# A fitted model's guesses for real and hypothetical materials

formula & space group & case & method & remark & result \\
\hline
ordered ThGe$_{0.5}$Si$_{0.5}$ & Pmc2$_{1}$ & - & ML-r²SCAN & - & estimated electronic band gap 0.00 eV \\
Gd$_{2}$Si$_{2}$O$_{7}$ & P4$_{1}$2$_{1}$2 & - & ML-HSE & without LO-TO splitting & highest phonon wavenumber at q = 0 (without LO–TO splitting) 1050 cm-1 \\
ordered In$_{0.2}$Ga$_{0.8}$P & R3m & - & ML-r²SCAN+rVV10 & - & electron effective mass m* 0.245 m₀ \\
MgWSiO$_{6}$ & P312 & - & ML-r²SCAN+U & - & estimated electronic band gap 3.06 eV \\
AcInO3 & P2/m & - & ML-r²SCAN+rVV10 & - & electron effective mass m* 0.36 m₀ \\
PtRhAl$_{4}$ & I422 & - & ML-r²SCAN, from the Fermi surface & - & average plasma frequency ω$_{p}$ 5.07 eV \\
HfSc$_{3}$PdRh$_{3}$ & P4/mmm & - & ML-r²SCAN & - & compression modulus 151 GPa \\
KNaMgSnS$_{4}$ & P2/c & - & ML-r²SCAN+rVV10 & - & compression modulus 46.1 GPa \\
yttrium aluminum silicon oxide glass (Y$_{0.53}$Al$_{0.27}$Si$_{0.2}$O$_{1.6}$) & - & - & ML-r²SCAN with HSE06's shift & a learned potential made the glass; this method failed a lab check & estimated Tauc gap 5.90 eV \\
silicon hafnium tantalum oxide glass (Si$_{0.37}$Hf$_{0.34}$Ta$_{0.29}$O$_{2.145}$) & - & - & ML-r²SCAN & a learned potential made the glass & ε$_{s}$ 10.5 \\
junction between Ag$_{0.5}$K$_{0.5}$TaO$_{3}$ and SrSnO$_{3}$ on a (001) SrZr$_{0.5}$Ti$_{0.5}$O$_{3}$ substrate & - & - & an ML model of a dielectric-dependent hybrid+SOC & this method failed a lab check & conduction band offset ΔE$_{c}$ (positive if lower in K$_{0.5}$Ag$_{0.5}$TaO$_{3}$) 0.05 eV \\
K2PtC2 & P-3m1 & (10-11) surface & ML-r²SCAN & - & surface energy per unit area 0.35 J m-2 \\
Cu(001)–LaScO$_{3}$(001) interface & - & - & ML-r²SCAN+rVV10 & this method failed a lab check & ideal work of separation 1.29 J m-2 \\
amorphous Ti65Zr19La16 oxide & - & - & ML-r²SCAN with HSE06's shift & a learned potential made the glass; this method failed a lab check & estimated Tauc gap 4.22 eV \\
SrAs2O6 & P-31m & (10-12) surface & ML-r²SCAN & - & ionization potential (IP) 7.03 eV \\
tellurium lanthanum zirconium oxide glass (Te$_{0.67}$La$_{0.27}$Zr$_{0.06}$O$_{1.865}$) & - & - & ML-r²SCAN with HSE06's shift & a learned potential made the glass; this method failed a lab check & estimated Tauc gap 3.77 eV \\
MgNb$_{6}$O$_{16}$ & P1 & Mg vacancy (Vac$_\text{Mg}$) diffusion, ion charge: 2, path: the easiest & ML-HSE06 on a learned potential's paths & - & migration barrier 2.18 eV \\
BaSr$_{2}$O$_{3}$(10$\bar{1}$1) & P$\bar{3}$m1 & - & ML-r²SCAN & - & surface energy per unit area 0.70 J m-2 \\
ordered BeSe$_{0.25}$S$_{0.75}$ & P$\bar{4}$3m & Be vacancy (Vac$_\text{Be}$) diffusion, ion charge: 2, path: the easiest & ML-HSE06 on a learned potential's paths & - & migration barrier 1.44 eV \\
Sr$_{2}$Y$_{4}$Fe$_{15}$Ge$_{13}$ & R3m & - & ML-r²SCAN & - & modulus of elasticity in shear 54 GPa \\
NaMg$_{3}$(0 2 1) & Cmmm & - & ML-r²SCAN & - & E$_{ad}$ of H using r²SCAN -0.27 eV \\
Ni$_{2}$BPd$_{2}$Rh$_{4}$ & P$\bar{4}$m2 & neutral Ni vacancy defect (VNi), Ni-rich conditions & ML-r²SCAN & - & E$_{form}$ 1.30 eV \\
MoV$_{2}$O$_{7}$(0 1 0) & C2/c & - & ML-r²SCAN & - & surface energy per unit area 0.63 J m-2 \\
NbH2 on Cd2SeTe(110) & - & - & ML-r²SCAN & - & interfacial energy γ 1.01 J m-2 \\
double perovskite Lu$_{2}$NiMnO$_{6}$(1 0 $\bar{1}$) & - & from the bulk band edges & ML-r²SCAN+U & - & ionization potential (IP) 6.07 eV \\
junction between β-Ga$_{1.25}$Al$_{0.75}$O$_{3}$ and β-AlGaO$_{3}$ on a ($\bar{2}$01) β-Al$_{1.25}$In$_{0.5}$Ga$_{0.25}$O$_{3}$ substrate & - & - & an ML model of a dielectric-dependent hybrid+SOC & this method failed a lab check & valence band offset ΔE$_{v}$ (positive if lower in β-AlGaO$_{3}$) 0.07 eV \\
Ba$_{4}$SnO$_{6}$ & R$\bar{3}$c & T = 300 K & ML-r²SCAN & - & lattice thermal conductivity without isotope scattering 2.53 W/(m·K) \\
amorphous La57Nb22Ti21 oxide & - & - & ML-r²SCAN & a learned potential made the glass & ε$_{s}$ 24.0 \\
La$_{2}$SnSc$_{7}$ & P4mm & - & ML-r²SCAN & - & ΔE$_{f}$ -0.14 eV per atom \\
Al$_{5}$C$_{3}$N(0001)/TlBiTe$_{2}$(0001) interface & - & - & ML-r²SCAN+rVV10 & this method failed a lab check & ideal work of separation 0.33 J m-2 \\
Ga8BiSb7 & F-43m & - & ML-r²SCAN & - & r2SCAN-BTE orientationally averaged lattice thermal conductivity at room temperature in the isotopically pure limit 20.5 W/(m·K) \\
RuAl(110)–LaScO$_{3}$(100) interface & - & - & ML-r²SCAN+rVV10 with HSE06 band edges & - & n-type Schottky barrier 2.31 eV \\